Machine-learning estimates, not calculations

According to ML-HSE06, the +1 state of interstitially diffusing Ru in BAs (zinc-blende) has a diffusion barrier of 2 eV.

According to ML-r2SCAN, Re in interstitial configuration, q = +2 in SiC [P63mc] (4H) has a hopping barrier for long-range diffusion of 2.59 eV.

At the surrogate r2SCAN level, Co on interstitial sites carrying total charge 0 in CaF2 (fluorite-type) shows an energy barrier for diffusion (excluding formation) of 0.98 eV.

According to surrogate HSE06, interstitial C next to interstitial In in bixbyite In2O3 [Ia-3] (remark: shallow levels aren't counted) has a +5/+3 charge-state transition energy above the VBM of 1.21 eV.

According to estimated HSE06, one Li atom in an interstitial position paired with a single Li interstitial at nearest-neighbour distance in HfZrO4 [Pc] (an ordered alloy) (remark: shallow levels aren't counted) has a transition level for 0/-1 relative to the VBM of 5.46 eV.

At the ML-estimated HSE06 level, a N_S substitution beside arsenic substituting for sulfur in zinc-blende ZnS shows a binding energy (positive if they attract) (Fermi level at the valence band's top) of 0.98 eV.

At the ML-predicted HSE06 level, an I_O substitution beside an iron atom occupying a silicon site in α-quartz SiO2 shows a binding energy (attraction positive) for Fe_Si(+1) + I_O(+1) → Fe_Si–I_O(+2) of 1.79 eV.

At the ML-HSE06 level, As on O's site next to Sn on Hf's site in polar orthorhombic HfO2 shows a binding energy (positive if they attract) (As_O(-1) + Sn_Hf(-2) → As_O–Sn_Hf(-3)) of 0.22 eV.

According to ML-HSE06, a complex of calcium in place of one gallium atom and yttrium at a gallium site in wurtzite GaN [P63mc] has a neutral binding energy of -0.01 eV.

According to surrogate HSE06, the O_P-Be_i pair in cubic GaP has a binding energy (positive if they attract) (between neutral defects) of 1.2 eV.

According to ML-estimated HSE06, a nearest-neighbor pair of Zr at a Si site and S in place of one N atom in β-Si3N4 [P63/m] (remark: shallow levels aren't counted) has a ε(0/-1) above the valence band maximum of 4.37 eV.

According to surrogate HSE06, interstitial Mn next to interstitial Mn in silicon has a binding energy for Mn_i(0) + Mn_i(+1) → Mn_i–Mn_i(+1) of 1.04 eV.

At the ML-predicted r2SCAN level, Co(i) in charge state +1 in BN (hexagonal) shows a long-range migration barrier of 0.26 eV.

According to surrogate HSE06, Be on Si's site next to Se on N's site in orthorhombic Si2N2O has a binding energy for E_F pinned at the conduction band's bottom of -0.54 eV.

According to surrogate HSE06, the Hf_Sn-Ti_Sn complex in rutile SnO2 has a binding energy evaluated at the valence band's top of 0.11 eV.

According to ML-predicted HSE06, the nearest-neighbour pair of Ge occupying one Si site and Si at a site normally held by Hf in HfSiO4 [I41/amd] has a fixed-charge binding energy for Ge_Si(0) + Si_Hf(-1) → Ge_Si–Si_Hf(-1) of 0.51 eV.